| Formula | Functional | Wad (unrelaxed) [J/m2] |
|---|---|---|
| monolayer MoSi2N4 on PdTe2 | ML-r²SCAN+rVV10 | 0.27 |